Surrogate-model predictions

| Compound | Space group | Case | Functional | Migration barrier [eV] |
|---|---|---|---|---|
| YF3 | Pnma | S migration by the vacancy mechanism, orthorhombic, on F's site, paired with a vacancy of F, charge 0 | ML-estimated HSE06 | 1.66 |
| fluorite-type CaF<sub>2</sub> | - | Cr interstitial migration, charge state +3 | ML-r2SCAN | 2.29 |
| monoclinic HfO<sub>2</sub> | - | N interstitial migration, charge state -1 | estimated r2SCAN | 1.97 |
| rhombohedral LaAlO<sub>3</sub> | - | Se interstitial migration, charge state +2 | ML-estimated HSE06 | 1.73 |
| tetragonal ZrO<sub>2</sub> | - | Ge interstitial migration, charge state +2 | ML-estimated HSE06 | 1.84 |
| zinc oxide (ZnO) | - | Ba interstitial migration, charge state +2 | estimated HSE06 | 0.97 |
| magnesium oxide (MgO) | - | S interstitial migration, charge state -2 | surrogate r2SCAN | 1.89 |
| ordered zinc-blende SiGe | - | Cr interstitial migration, charge state -1 | surrogate r2SCAN | 0.74 |
| gallium nitride (GaN) | - | Sc interstitial migration, charge state +3 | surrogate HSE06 | 1.58 |
| Ga2O3 | C2/m | Ta migration by the interstitial mechanism, β-phase, charge +2 | ML-estimated r2SCAN | 1.16 |
| TaN | P-6m2 | Pt migration by the vacancy mechanism, WC-type, on N's site, paired with a vacancy of N | ML-estimated r2SCAN | 4.97 |
| In2O3 | Ia-3 | Y migration by the interstitial mechanism, bixbyite, charge +3 | ML-predicted HSE06 | 1.63 |
| rhombohedral LiTaO<sub>3</sub> | - | Te interstitial migration, charge state 0 | surrogate r2SCAN | 0.95 |
| cuprite Cu<sub>2</sub>O | - | S interstitial migration, charge state 0 | surrogate HSE06 | 0.59 |
| Cu | - | diffusion of Cu-site Lu via Cu vacancies | ML-estimated r2SCAN | 0.96 |
| zinc selenide (ZnSe) | - | Ru interstitial migration, charge state +3 | ML-r2SCAN | 1.07 |